Estimates for ideal, clean interfaces

Within ML-r2SCAN+rVV10, ScRh3(100)/Hf3Al3C5(0001) is found to have a work of separation of 4.7 J/m².
Within ML-r2SCAN+rVV10, Ca3SiO(001)/ScPtSb(100) is found to have a work of separation of 1.3 J/m².
Zr2InN(0001)/Ti2O3(0001) was studied in ML-r2SCAN+rVV10, where its work of separation equals 2.1 J/m².
Ni(001) bonded to TiAl-terminated Ti3AlN(001) (antiperovskite structure) was studied in ML-r2SCAN+rVV10 (remark: this method has passed no lab check, and failed one on pairs that react), where its work of separation equals 4.4 J/m².
Within ML-r2SCAN+rVV10, hexagonal C(0001)/LaZn(110) is found to have a work of separation of 0.9 J/m².
NdCd(100)/MnIr(101) was studied in ML-r2SCAN+rVV10, where its work of separation equals 3.2 J/m².
NbAs2(10-1)/Ni(111) was studied in ML-r2SCAN+rVV10, where its work of separation equals 2.8 J/m².
Within ML-r2SCAN+rVV10, Ti6Ge5(010)/Ir(110) is found to have a work of separation of 5.7 J/m².
Mo(100)/InP(110) was studied in ML-r2SCAN+rVV10 (remark: this method failed a lab check: work of separation), where its work of separation equals 3.3 J/m².
Pb(111) bonded to Na2O(111) (antifluorite structure) was studied in ML-r2SCAN+rVV10 (remark: this method failed a lab check: a work of adhesion's change between two substrates), where its work of separation equals 0.4 J/m².
P213 PtAl(111) on Fd-3m CoAl2O4(111) was studied in ML-r2SCAN+rVV10 (remark: this method failed a lab check: work of separation), where its work of separation equals 2.1 J/m².
Within ML-r2SCAN+rVV10, TiN(100)/AgBr(100) (remark: this method failed a lab check: work of separation) is found to have a work of separation of 0.8 J/m².